| Crystal | Space group | Case | Method | Remark | Result |
|---|---|---|---|---|---|
| Nb (100)/monolayer WSi2N4 contact | - | - | ML-r2SCAN+rVV10 with HSE06 band edges | this method failed a lab check | Φ_Bn 0.24 eV |
| hexagonal Br1 Eu1 Sn1 | P63mc | interchange of one Br atom and one Sn atom, charge: 0 | ML-r²SCAN | - | formation energy of a close antisite pair 1.71 eV |
| orthorhombic Ni2 Sb2 Sr1 | Pnma | interchange of one Sb atom and one Ni atom, charge: 0 | ML-r2SCAN+rVV10 | - | formation energy of a close antisite pair 2.49 eV |
| monoclinic Ac3 Ni4 O12 Si2 | P2 | interchange of one Si atom and one Ni atom, charge: 0 | ML-r2SCAN+U | - | formation energy of a close antisite pair 2.44 eV |
| orthorhombic Se2 Ta3 | Aem2 | - | ML-r2SCAN+rVV10 | - | formation energy from the elements -0.66 eV/atom |
| Fm-3m TaC(100) on F-43m CdTe(110) | - | - | ML-r2SCAN+rVV10 with HSE06 band edges | this method failed a lab check | Φ_Bn 0.28 eV |
| MoCo3 | Pm-3m | (310) surface | an ML model of the study of adsorption in HSE06 (starting from r2SCAN+rVV10's structures) | - | E_ads(O) from HSE06 -1.14 eV |
| P6/mmm AlB2 (10-12)/I41/a AgTcO4 (001) stack | - | - | ML-r2SCAN+rVV10 | this method failed a lab check | separation work 3.37 J/m² |
| cubic Mo3 N1 Zn2 | P4132 | - | ML-r²SCAN | - | shear elastic modulus 115 GPa |
| hexagonal Cu1 Ge1 Nb1(10-10) | P-62m | - | ML-r²SCAN | - | E_surf 1.90 J/m² |
| interface of InGaAs (In content 25%) with AlAsP (P content 87.5%) on a (110) GaAs substrate | - | - | ML-HSE06 + spin-orbit coupling | this method failed a lab check | valence-band edge of In0.25Ga0.75As above that of AlAs0.125P0.875 1.00 eV |
| monoclinic Mg18 S16 Te9 Zn7 | Cc | - | ML-r2SCAN+rVV10 | without LO-TO splitting | ω_max(Γ) 385 1/cm |
| PtGe on β-Ga2O3(-201) | - | - | ML-r²SCAN | - | interfacial energy σ 1.35 J/m² |
| PtTe2 deposited on α-Ga2O3 (0001) | - | - | ML-r2SCAN with HSE06 band edges | this method failed a lab check | Φ_Bn 2.25 eV |
| Pnma LaRhO3 (001)/R-3m RbLaS2 (0001) stack | - | - | ML-r2SCAN+rVV10 | this method failed a lab check | separation work 0.42 J/m² |
| LiBi5S8 | F-43m | - | ML-r²SCAN | - | clamped-ion permittivity ε_∞ computed with the r2SCAN functional 8.8 |